Properties predicted by machine learning for materials that may not exist

ML-hybrid DFT (HSE06) run on Zn2MoO4 (P-43m) finished: high-frequency dielectric constant = 4.62
ML-r2SCAN+U and HSE06 run on LaY2F9 (C2) finished: high-frequency dielectric constant = 2.32
ML-DFT (r2SCAN) run on Be2SiO4 (I-4) finished: r2SCAN electronic dielectric constant = 2.83
ML-DFT (r2SCAN) run on LiGaTiIrO6 (P1) finished: r2SCAN electronic dielectric constant = 7.67
ML-DFT (r2SCAN) run on AgMgBTe3 (Cm) finished: r2SCAN electronic dielectric constant = 7.44
ML-HSE06, on the structure from r2SCAN+rVV10 run on Cd9Te7Se2 (F222) finished: ε_∞ (HSE06) = 7.09
ML-PBEsol+U run on KNaLi8Ca3S2O14 (Pm) finished: high-frequency dielectric constant = 2.98
ML-hybrid DFT (HSE06) run on BeS (P-3m1) finished: high-frequency dielectric constant = 4.50
ML-hybrid DFT (HSE06) run on Pb2Te3O8 (Cmcm) finished: high-frequency dielectric constant = 4.37
ML-DFT (r2SCAN) run on Ca4P2O (I4/mmm) finished: r2SCAN electronic dielectric constant = 6.50
ML-DFT (r2SCAN) run on KLiBeH4 (P63) finished: r2SCAN electronic dielectric constant = 2.60
ML-hybrid DFT (HSE06) run on La2BiAuO6 (Cc) finished: high-frequency dielectric constant = 4.89
ML-r2SCAN+U and HSE06 run on Ca3Mo2O8 (I4cm) finished: high-frequency dielectric constant = 4.01
ML-DFT (r2SCAN) run on Zn2Ti3Ta2O13 (I41/a) finished: r2SCAN electronic dielectric constant = 5.49
ML-hybrid DFT (HSE06) run on double perovskite Ba2CoWO6 finished: high-frequency dielectric constant = 4.51
ML-hybrid DFT (HSE06) run on Ba4ZnScOsMoO12 (Pmmn) finished: high-frequency dielectric constant = 5.05